A fitted model's guesses for real and hypothetical materials (not first-principles results):

With ML-r²SCAN+rVV10, we obtain for Ag2BaS2 (0001) (P-3m1) on a CaSnO3 (01-12) (R-3) substrate (remark: this method failed a lab check) a separation work of 0.83 J m-2. Calculations on Pm-3m Ba3SnO(100) on R32 Ni3Se2(01-12) with ML-r²SCAN+rVV10 (remark: this method failed a lab check) yield a separation work of 1.71 J m-2.